Rough figures, taken from calculations and perturbed at random

Q: What does approximate DFT (r2SCAN) give for diffusion of the Ta_Hf-V_Hf complex in HfO2 (Pca21) (polar orthorhombic, -3 charge state)?
A: The migration energy along [0 0 1] is 2.92 eV.